Estimates, from a fitted model

Each compound, then its ML-estimated total thermal conductivity [W/(m K)]
BaYb2O4, 2.78
KSe3, 0.98
MgSiN2Y0.008Bi0.012O0.03, 14.0
KY(MoO4)2, 3.06
BiAu0.99Ga0.01Cl6, 0.76
ScBa2AsNiO3, 3.57
Cs3Tb2FeO6, 1.42
PtSeS, 15.4
S3ZnZr, 1.84
Al2ZnV3HO12, 2.64
Zn0.71Be0.29Se, 5.2
CuCr1.33Sn0.67S4, 1.36
Ca0.2Sr0.8F2, 3.58
PAg2GeSe4, 0.393
Si3B4O12, 7.9
AsNdSe4, 1.22
Na6ZnS4 (P6_3mc), 2.28
ZnSe0.9O0.1 (F-43m), 4.90
ZnP, 3.11
GdFeSb, 4.21
AsEuNa, 1.99
AlLaSe3, 0.97
TmAl2Se2BrCl4, 0.88
Ca2.2Dy1.8Bi3, 1.61